| Crystal | Space group | Theory | Shear elastic modulus [GPa] |
|---|---|---|---|
| Zr3ScO | Pm-3m | ML-r²SCAN | 57 |
| Hf2PtC2 | P-3m1 | ML-r2SCAN+D4 | 96 |